Learned estimates of DFT results for possibly hypothetical materials (not simulated directly)

- Ba3GeIrO6 [C2/c]: ML-r2SCAN+U and HSE06 electronic dielectric constant 4.32
- SrTe₂ [I4/mcm]: ML-HSE06 electronic dielectric constant 7.58
- LiSc₄AlSe₈ [F4̄3m]: ML-r2SCAN high-frequency dielectric constant ε∞ (r2SCAN) 6.95
- Ag₂CdSiTe₄ [C2/c]: ML-r2SCAN high-frequency dielectric constant ε∞ (r2SCAN) 9.6
- LaAgTeS [P2₁/c]: ML-r2SCAN electronic dielectric constant 9.6
- CsCa₂P₃O₁₀ [Cmc2₁]: ML-r2SCAN high-frequency dielectric constant ε∞ (r2SCAN) 2.48
- C₁₅H₁₅BrO₃ [P2₁]: ML-r2SCAN high-frequency dielectric constant ε∞ (r2SCAN) 2.81
- Li₂CaThS₄ [P2/m]: ML-r2SCANh electronic dielectric constant 4.91
- BeMoTeO₆ [P4̄2₁m]: ML-r2SCAN and r2SCAN+rVV10 electronic dielectric constant 4.47
- C₈H₁₄NO₇V [P1̄]: ML-r2SCAN high-frequency dielectric constant ε∞ (r2SCAN) 2.83
- Na₂Si₄O₁₀(O₂) [P1̄]: ML-HSE06 electronic dielectric constant 2.27
- Na₂Li₉AgW₃O₁₅ [P2]: ML-r2SCAN electronic dielectric constant 3.78